A fitted model's guesses (not first-principles results)

compound & theory & remark & threshold shift [V] \\
\hline
amorphous SiO2/HfO2 with an oxide layer of 50% In and 50% W & ML-DFT (r2SCAN) & a learned potential made the glass; this method failed a lab check; the HfO2 is largely crystalline & -0.20 \\
amorphous SiO2/HfO2 with an oxide layer of 50% C and 50% Cs & ML-DFT (r2SCAN) & a learned potential made the glass; this method failed a lab check; the HfO2 is largely crystalline & -1.55 \\
amorphous SiO2/HfO2 with an oxide layer of 75% Ac and 25% Ra & ML-DFT (r2SCAN) & a learned potential made the glass; this method failed a lab check; the HfO2 is largely crystalline & -0.74 \\
amorphous SiO2/HfO2 with an oxide layer of 75% Ag and 25% Mg & ML-DFT (r2SCAN) & a learned potential made the glass; this method failed a lab check; the HfO2 is largely crystalline & -0.86 \\
amorphous SiO$_{2}$/HfO$_{2}$ stack with an oxide layer whose cations are 50% aluminum and 50% lead at a combined areal density of 10.9×10¹⁴ cm⁻² & ML-DFT (r2SCAN) & a learned potential made the glass; this method failed a lab check; the HfO2 is largely crystalline & -0.52 \\
amorphous SiO2/HfO2 with an oxide layer of 75% B and 25% Sb & ML-DFT (r2SCAN) & a learned potential made the glass; this method failed a lab check; the HfO2 is largely crystalline & -0.38 \\
amorphous SiO$_{2}$–HfO$_{2}$ dielectric stack whose cerium oxide interlayer contains 10.9×10¹⁴ cations per square centimetre & ML-DFT (r2SCAN) & a learned potential made the glass; this method failed a lab check; the HfO2 is largely crystalline & -0.49 \\
amorphous SiO$_{2}$/HfO$_{2}$ stack with an oxide layer whose cations are 50% beryllium and 50% strontium at a combined areal density of 10.9×10¹⁴ cm⁻² & ML-DFT (r2SCAN) & a learned potential made the glass; this method failed a lab check; the HfO2 is largely crystalline & -0.66 \\
amorphous SiO$_{2}$–HfO$_{2}$ dielectric stack whose gallium oxide interlayer contains 3.6×10¹⁴ cations per square centimetre & ML-DFT (r2SCAN) & a learned potential made the glass; this method failed a lab check; the HfO2 is largely crystalline & 0.13 \\
amorphous SiO$_{2}$/HfO$_{2}$ stack with an oxide layer whose cations are 50% germanium and 50% yttrium at a combined areal density of 3.6×10¹⁴ cm⁻² & ML-DFT (r2SCAN) & a learned potential made the glass; this method failed a lab check; the HfO2 is largely crystalline & -0.19 \\
a-SiO$_{2}$/(Nb,Tm)O$_{x}$/a-HfO$_{2}$ (Nb:Tm = 50:50 in the interlayer) & ML-DFT (r2SCAN) & a learned potential made the glass; this method failed a lab check; the HfO2 is largely crystalline & -0.08 \\
amorphous SiO2/HfO2 with an oxide layer of 75% Sc and 25% V & ML-DFT (r2SCAN) & a learned potential made the glass; this method failed a lab check; the HfO2 is largely crystalline & -0.15 \\
a-SiO$_{2}$/(Be,Cs)O$_{x}$/a-HfO$_{2}$ (Be:Cs = 75:25 in the interlayer) & ML-DFT (r2SCAN) & a learned potential made the glass; this method failed a lab check; the HfO2 is largely crystalline & -0.55 \\
a-SiO$_{2}$/(Nd,Ga)O$_{x}$/a-HfO$_{2}$ (Nd:Ga = 75:25 in the interlayer) & ML-DFT (r2SCAN) & a learned potential made the glass; this method failed a lab check; the HfO2 is largely crystalline & -0.46 \\
amorphous SiO$_{2}$/HfO$_{2}$ stack with an oxide layer whose cations are 50% holmium and 50% niobium at a combined areal density of 3.6×10¹⁴ cm⁻² & ML-DFT (r2SCAN) & a learned potential made the glass; this method failed a lab check; the HfO2 is largely crystalline & -0.15 \\
a-SiO$_{2}$/(Eu,In)O$_{x}$/a-HfO$_{2}$ (Eu:In = 50:50 in the interlayer) & ML-DFT (r2SCAN) & a learned potential made the glass; this method failed a lab check; the HfO2 is largely crystalline & -0.30 \\
a-SiO$_{2}$/(La,Ti)O$_{x}$/a-HfO$_{2}$ (La:Ti = 75:25 in the interlayer) & ML-DFT (r2SCAN) & a learned potential made the glass; this method failed a lab check; the HfO2 is largely crystalline & -0.50 \\
a-SiO$_{2}$/(Ti,Ca)O$_{x}$/a-HfO$_{2}$ (Ti:Ca = 75:25 in the interlayer) & ML-DFT (r2SCAN) & a learned potential made the glass; this method failed a lab check; the HfO2 is largely crystalline & -0.27 \\
a-SiO$_{2}$/(W,Be)O$_{x}$/a-HfO$_{2}$ (W:Be = 75:25 in the interlayer) & ML-DFT (r2SCAN) & a learned potential made the glass; this method failed a lab check; the HfO2 is largely crystalline & -0.08 \\
a-SiO$_{2}$/(Rb,Pr)O$_{x}$/a-HfO$_{2}$ (Rb:Pr = 75:25 in the interlayer) & ML-DFT (r2SCAN) & a learned potential made the glass; this method failed a lab check; the HfO2 is largely crystalline & -1.78 \\
a-SiO$_{2}$/(Li,Ba)O$_{x}$/a-HfO$_{2}$ (Li:Ba = 75:25 in the interlayer) & ML-DFT (r2SCAN) & a learned potential made the glass; this method failed a lab check; the HfO2 is largely crystalline & -1.07 \\
a-SiO$_{2}$/(Sr,Gd)O$_{x}$/a-HfO$_{2}$ (Sr:Gd = 75:25 in the interlayer) & ML-DFT (r2SCAN) & a learned potential made the glass; this method failed a lab check; the HfO2 is largely crystalline & -1.01 \\
a-SiO$_{2}$/(B,Dy)O$_{x}$/a-HfO$_{2}$ (B:Dy = 75:25 in the interlayer) & ML-DFT (r2SCAN) & a learned potential made the glass; this method failed a lab check; the HfO2 is largely crystalline & -0.23 \\
a-SiO$_{2}$/(Mg,V)O$_{x}$/a-HfO$_{2}$ (Mg:V = 50:50 in the interlayer) & ML-DFT (r2SCAN) & a learned potential made the glass; this method failed a lab check; the HfO2 is largely crystalline & -0.20 \\